Formula; Space group; Case; Theory; Remark; Result
Ba(110) on Mo-terminated SrMoO3(001) (cubic perovskite structure); -; -; ML-r2SCAN+rVV10; this method failed a lab check; work of interfacial separation per unit area 2.10 J/m^2
ScLaAsS; R3m; S vacancy hopping, path: the easiest; ML-r2SCAN+rVV10 on a learned potential's paths; -; migration energy 2.93 eV
calcium pyrovanadate; C2/c; missing vanadium atom (Va_{V}), optimal growth conditions for forming the defect; ML-r2SCAN with HSE06 band edges; further charges may be stable; formation energy with the Fermi level at midgap 5.58 eV
BaGeN2; P2_1/c; (1 0 0) facet; ML-r²SCAN; -; ionisation energy 2.32 eV
ZnMnGa4Se8; C2; -; ML-r2SCAN+rVV10; without LO-TO splitting; highest-frequency Γ mode without LO–TO splitting 268 cm-1
Ta0.5Zr0.5O2.25 glass; -; -; ML-r2SCAN+rVV10; a learned potential made the glass; density 6.80 g cm⁻³
HfSiSrOxNy glass (Hf:Si:Sr = 59:35:6, O:N = 89:11); -; -; ML-r²SCAN; a learned potential made the glass; static dielectric constant 13.0
Ni31Li2O32; R-3m; (10-14) facet; ML-r2SCAN+U; -; γ_surf 1.29 J/m^2
NaPt2InSe4; I-42m; -; ML-r²SCAN; -; static k value 12.8
MoAu3O7; P2_12_12_1; (Au_Mo + Mo_Au) defect complex, charge: 0; ML-r2SCAN+U; -; close anti-site pair energy 2.74 eV
Sr2GeCN4; P6_3/mcm; Li on the Sr site (Li_{Sr}); ML-r2SCAN with HSE06 band edges; further charges may be stable; transition level ε(0/-) measured from the VBM 0.68 eV
BiNb3ThSeO12; P2_1/c; (0 1 0) facet, from the bulk band edges; ML-HSE06; -; ionisation energy 7.03 eV
ScCu on AlN(10-10); -; -; ML-r²SCAN; -; interfacial energy 0.85 J/m^2
monolayer HfS2 on In(001); -; -; ML-r2SCAN+rVV10 with HSE06 band edges; this method failed a lab check; electron injection barrier 0.27 eV
InGaS2; P21/m; -; ML-r2SCAN+rVV10; -; direction-averaged phonon thermal conductivity of the isotopically pure crystal at 300 K from the Boltzmann transport equation with r2SCAN 4.5 W/(m K)
Hf; Im-3m; dilute Te solute; ML-r²SCAN; -; E_sol relative to the pure solute element -0.47 eV